Neural-network predictions for possibly hypothetical materials (not first-principles results).

We ran ML-r2SCAN+rVV10 on I-42d CuBS2(110) on F-43m AlSb(110), fit 2 (remark: this method failed a lab check) and found that its work of separation is 0.36 J m⁻².

When NdSe(100) (Fm3̄m)/CaS(100) (Fm3̄m), fit 2 is calculated with ML-r2SCAN+rVV10 (remark: this method failed a lab check), the work of separation is 0.58 J m⁻².

We ran ML-r2SCAN+rVV10 on Fm-3m Ir2P(100) on P21/c Ca3WO6(001), fit 2 (remark: this method failed a lab check) and found that its work of separation is 1.90 J m⁻².

When Nb₂O₅(100) (C2/c)/LaAlO₃(101̄4) (R3̄c) is calculated with ML-r2SCAN+rVV10 (remark: this method failed a lab check), the work of separation is 1.57 J m⁻².

We ran ML-r2SCAN+rVV10 on As₂Te₃(100) (C2/m)/SrMg(100) (Pm3̄m) (remark: this method failed a lab check) and found that its work of separation is 1.97 J m⁻².

We ran ML-r2SCAN+rVV10 on CuAl₂(110) (I4/mcm)/ThNi₂(101̄0) (P6/mmm), fit 3 (remark: this method failed a lab check) and found that its work of separation is 4.32 J m⁻².

When YGa₂(0001) (P6/mmm)/Bi₂In₄S₉(001) (P2₁/m) is calculated with ML-r2SCAN+rVV10 (remark: this method failed a lab check), the work of separation is 2.58 J m⁻².

We ran ML-r2SCAN+rVV10 on BiTi₈O₇(010) (Cmmm)/ZnPtF₆(011̄2) (R3̄) (remark: this method failed a lab check) and found that its work of separation is 3.32 J m⁻².

We ran ML-r2SCAN+rVV10 on Ni₃B(011) (Pnma)/TaP₂(201̄) (C2/m), fit 3 (remark: this method failed a lab check) and found that its work of separation is 3.61 J m⁻².

When TaSe₃(001) (P2₁/m)/Ag(110) (Fm3̄m) is calculated with ML-r2SCAN+rVV10 (remark: this method failed a lab check), the work of separation is 1.07 J m⁻².

We ran ML-r2SCAN+rVV10 on HfO₂(101) (P4₂/nmc)/CaMgC₂O₆(101̄4) (R3̄) (remark: this method failed a lab check) and found that its work of separation is 1.17 J m⁻².

We ran ML-r2SCAN+rVV10 on Cmc21 Si2N2O(110) on C2/c BiVO4(010) (remark: this method failed a lab check) and found that its work of separation is 2.23 J m⁻².

When SrTiO₃(110) (Pm3̄m)/NbIr₃(110) (Pm3̄m) is calculated with ML-r2SCAN+rVV10 (remark: this method failed a lab check), the work of separation is 2.46 J m⁻².

When Sr₂ZnN₂(001) (I4/mmm)/GaSe(0001) (P6̄m2) is calculated with ML-r2SCAN+rVV10 (remark: this method failed a lab check), the work of separation is 0.48 J m⁻².

When P3121 AlPO4(0001) on P63/mmc Ti(10-10) is calculated with ML-r2SCAN+rVV10 (remark: this method failed a lab check), the work of separation is 3.30 J m⁻².

We ran ML-r2SCAN+rVV10 on MgF₂(101) (P4₂/mnm)/Cs₂PtCl₆(100) (Fm3̄m), fit 2 (remark: this method failed a lab check) and found that its work of separation is 0.15 J m⁻².

When Pm-3m RbCaF3(100) on I41/a SrAu2O4(112), fit 2 is calculated with ML-r2SCAN+rVV10 (remark: this method failed a lab check), the work of separation is 0.99 J m⁻².

We ran ML-r2SCAN+rVV10 on Mo₅Si₃(100) (I4/mcm)/Ag₂ZnSnS₄(001) (I4̄2m) (remark: this method failed a lab check) and found that its work of separation is 2.45 J m⁻².

We ran ML-r2SCAN+rVV10 on As(0001) (R3̄m)/TaO₂(110) (P4₂/mnm) (remark: this method failed a lab check) and found that its work of separation is 0.60 J m⁻².

We ran ML-r2SCAN+rVV10 on IrO₂(101) (P4₂/mnm)/CaMg₂N₂(0001) (P3̄m1) (remark: this method failed a lab check) and found that its work of separation is 2.03 J m⁻².

We ran ML-r2SCAN+rVV10 on CaCd₂Sb₂(0001) (P3̄m1)/NiSi(001) (Pnma) (remark: this method failed a lab check) and found that its work of separation is 1.46 J m⁻².

We ran ML-r2SCAN+rVV10 on AlSb(100) (F4̄3m)/BAs(100) (F4̄3m) (remark: this method failed a lab check) and found that its work of separation is 1.98 J m⁻².

When Ag₂SO₄(111) (Fddd)/Y₅Si₃(101̄0) (P6₃/mcm) is calculated with ML-r2SCAN+rVV10 (remark: this method failed a lab check), the work of separation is 3.00 J m⁻².

When MnPt(110) (P4/mmm)/SrPd₅(101̄0) (P6/mmm) is calculated with ML-r2SCAN+rVV10 (remark: this method failed a lab check), the work of separation is 3.69 J m⁻².